Estimated by a model fitted to DFT

Task: estimate the estimated HSE06 result for the nearest-neighbour pair of the Fe-on-Hf substitution and Y at a site normally held by Hf in monoclinic HfO2 in P21/c (remark: shallow levels aren't counted).
Answer: ε(-1/-2) referenced to the valence band edge 1.48 eV